# ML estimates for known or invented materials

amorphous La39Ti34Te27 oxide was studied in ML-r²SCAN (remark: a learned potential made the glass), where its static dielectric constant equals 21.5.

Within ML-r²SCAN, amorphous Hf$_{0.67}$Ca$_{0.19}$Mg$_{0.08}$P$_{0.06}$O$_{x}$ (remark: a learned potential made the glass) is found to have a static dielectric constant of 16.1.

amorphous tin indium zinc oxide (Sn$_{0.43}$In$_{0.31}$Zn$_{0.26}$O$_{1.585}$) was studied in ML-r²SCAN (remark: a learned potential made the glass), where its static dielectric constant equals 15.2.

Within ML-r²SCAN, amorphous Ti$_{0.63}$Nb$_{0.34}$Hf$_{0.03}$O$_{x}$ (remark: a learned potential made the glass) is found to have a static dielectric constant of 28.8.

Within ML-r²SCAN, amorphous Ge–Si–Se (36 at.% Ge, 20 at.% Si and 44 at.% Se) (remark: a learned potential made the glass) is found to have a static dielectric constant of 13.8.

amorphous Ge42Si32Te26 was studied in ML-r²SCAN (remark: a learned potential made the glass), where its static dielectric constant equals 19.4.

Within ML-r²SCAN, amorphous Y43Al41Pb16 oxide (remark: a learned potential made the glass) is found to have a static dielectric constant of 15.4.

Within ML-r²SCAN, amorphous Ge$_{0.61}$In$_{0.23}$B$_{0.16}$O$_{x}$ (remark: a learned potential made the glass) is found to have a static dielectric constant of 8.3.